Surrogate-model predictions

- alpha-quartz silicon dioxide (space group No. 154), sulfur–hafnium defect pair (SO–HfSi): ML-estimated HSE06 E$_{bind}$ for E$_{F}$ = E$_{v}$ + E$_{g}$/2 (positive means attraction) 0.08 eV
- 3C-silicon carbide, nickel–oxygen defect pair (Ni$_\text{i}$–O$_\text{C}$): ML-estimated HSE06 E$_{bind}$ for O$_\text{C}$[0] + Ni$_\text{i}$[0] -> (O$_\text{C}$–Ni$_\text{i}$)[0] (positive means attraction) 1.05 eV